Machine-learning estimates for materials that may not exist:

ML-r2SCAN+rVV10 run on SrCaTeSe(121) slab (space group Pnma) finished: IP = 4.76 eV